Estimates for ideal, clean interfaces

- Cc Cu$_{2}$SiSe$_{3}$(010) deposited on Fd$\bar{3}$m La$_{2}$Hf$_{2}$O$_{7}$(110): ML-r²SCAN+rVV10 work of separation per unit area 1 J m-2
- R$\bar{3}$m KNdTe$_{2}$(10$\bar{1}$4) deposited on Pnnm RuSb$_{2}$(110): ML-r²SCAN+rVV10 work of separation per unit area 0.5 J m-2